Estimated by a model fitted to DFT

| Compound | Space group | Case | Theory | Remark | Result |
|---|---|---|---|---|---|
| MgO | Fm-3m | Ba on Mg's site next to N on O's site | surrogate hybrid DFT (HSE06) | - | binding energy of the complex (positive means attraction) for Ba_Mg× + N_O′ -> (Ba_Mg–N_O)′ -0.1 eV |
| diamond cubic Si | Fd-3m | interstitial Si next to interstitial vanadium (V, which isn't a vacancy) | surrogate hybrid DFT (HSE06) | shallow levels aren't counted | trap level Et − Ev (0/−) 1.1 eV |
| 2H-aluminum nitride | - | P–Si complex (P_N–Si_Al) | ML-hybrid DFT (HSE06) | - | binding energy of the complex (positive means attraction) for EF = Ev + Eg/2 0.32 eV |
| c-boron nitride | - | O–Li complex (O_N–Liᵢ) | ML-estimated hybrid DFT (HSE06) | - | binding energy of the complex (positive means attraction) for O_N× + Liᵢ• -> (O_N–Liᵢ)• 0.66 eV |
| zinc-blende ZnTe | - | F–F complex (F_Te–F_Te) | ML-predicted hybrid DFT (HSE06) | - | binding energy of the complex (positive means attraction) for F_Te′ + F_Te• -> (F_Te–F_Te)× 1 eV |
| monoclinic hafnium oxide | P2₁/c, No. 14 | Ca–Co complex (Ca_Hf–Coᵢ) | ML-estimated hybrid DFT (HSE06) | - | binding energy of the complex (positive means attraction) for neutral defects 5.88 eV |
| zinc-blende ZnSe | - | Mg–Ni complex (Mg_Zn–Ni_Zn) | ML-estimated hybrid DFT (HSE06) | - | binding energy of the complex (positive means attraction) for Mg_Zn× + Ni_Zn× -> (Mg_Zn–Ni_Zn)× 0.1 eV |
| ceria (CeO2) | Fm-3m | Cl on O's site next to F on O's site | surrogate hybrid DFT (HSE06) | - | binding energy of the complex (positive means attraction) for Cl_O••• + F_O• -> (Cl_O–F_O)•••• -0.2 eV |
| sapphire (alumina) | - | As–vacancy complex (As_O–V_O) | estimated hybrid DFT (HSE06) | - | binding energy of the complex (positive means attraction) for p-type limit, EF = Ev -1.99 eV |
| cubic scandium oxide | - | Al–C complex (Al_Sc–C_Sc) | estimated hybrid DFT (HSE06) | shallow levels aren't counted | trap level Et − Ev (−/3−) 4.79 eV |
| wurtzite gallium nitride | P6₃mc, No. 186 | Cu–vacancy pair moving on the Ga sublattice, 4- charge state | ML-predicted DFT (r2SCAN) | - | migration barrier 2.05 eV |
| alpha-quartz silica | P3₂21, No. 154 | Al–Sc complex (Al_Si–Sc_Si) | estimated hybrid DFT (HSE06) | - | binding energy of the complex (positive means attraction) for p-type limit, EF = Ev 0.77 eV |
| rutile germanium dioxide | - | Sr–Na complex (Sr_Ge–Naᵢ) | ML-hybrid DFT (HSE06) | - | binding energy of the complex (positive means attraction) for Sr_Ge′ + Naᵢ• -> (Sr_Ge–Naᵢ)× 0.79 eV |
| β-Ga2O3 | C2/m | Sc on Ga's site next to interstitial F | surrogate hybrid DFT (HSE06) | - | binding energy of the complex (positive means attraction) for Sc_Ga× + Fᵢ× -> (Sc_Ga–Fᵢ)× 0.46 eV |
| bixbyite indium oxide | - | Hf–vacancy complex (Hf_In–V_O) | ML-predicted hybrid DFT (HSE06) | - | binding energy of the complex (positive means attraction) for Hf_In• + V_O• + e⁻ -> (Hf_In–V_O)• -0.56 eV |
| monoclinic IGZO | P2/m, No. 10 | Sr–vacancy complex (Sr_Zn–V_In), an ordered alloy | ML-predicted hybrid DFT (HSE06) | - | binding energy of the complex (positive means attraction) for Sr_Zn× + V_In× -> (Sr_Zn–V_In)× 0.79 eV |